Provenance: each value below was estimated by a machine-learned model emulating the named method, and none was calculated or measured. Some random noise has been added.

The ML-predicted HSE06 functional places the pairwise binding energy for Bi occupying one Si site and an interstitial Nb atom on neighbouring sites in SiGe (remark: all defects neutral) at 0.3 eV.
Going by ML-predicted HSE06, the sequential binding energy (energy with which the preformed neutral cluster holds one further neutral interstitial) for the complex formed when interstitial F joins the GaV complex in Ge (Fd-3m) should be 2.42 eV.
System: a defect pair in SiGe with substitutional C on the Ge site next to an interstitial N atom (remark: all defects neutral); functional: ML-predicted HSE06; pair binding energy: 1.38 eV.
In the case of a vacancy decorated with one B on adjacent substitutional sites in Ge (Fd-3m) with the Ag_i defect attached (remark: all defects neutral), the interstitial-to-cluster binding energy from ML-predicted HSE06 is 3.66 eV.
ML-predicted HSE06 predicts the binding energy (energy released when two neutral defects form a neutral pair) for one Re atom in place of a host Si atom and an extra Ag atom between lattice sites side by side in SiGe, ordered as zinc blende (the real alloy is random) to be about 1.3 eV.
For a defect pair in SiGe with Pd on the Si sublattice next to substitutional F on the Ge site, the ML-predicted HSE06 pair binding energy (energy of the isolated neutral defects minus that of the neutral pair) is 2.9 eV.
Density functional theory with ML-predicted HSE06 puts the interstitial detachment energy (cost of moving the added interstitial far from the cluster, all species neutral) for the Nb_i defect added to a cluster of one As substituted next to a vacancy in Si (Fd-3m) at about 3.1 eV.
Property: interstitial trapping energy; system: a cluster of one P substituted next to a vacancy in silicon after capturing the H interstitial (remark: all defects neutral); ML-predicted HSE06 value: 2.51 eV.
The ML-predicted HSE06 functional places the pair binding energy (neutral charge states, negative if unbound) for Te substituting for Si in the first coordination shell of a substitutional Bi atom in silicon at 0.4 eV.
Entry for a pair of adjacent defects in Si comprising O on the Si sublattice and W occupying one Si site: ML-predicted HSE06 neutral-state binding energy = 2.1 eV.
We consider Pd on the Si sublattice as a nearest neighbour of substitutional Re in silicon (remark: all defects neutral), for which the ML-predicted HSE06 binding energy is 0.6 eV.
